Surrogate-model predictions

Crystal; Method; Ideal work of separation (W_sep) [J/m^2]
I4/mmm Pt2Si(101)/P4_2/mnm TaO2(100) interface; ML-r²SCAN+rVV10; 1
Pbam Ru5Si3(100)/P4/nmm ZrSiSe(001) interface; ML-r²SCAN+rVV10; 1.55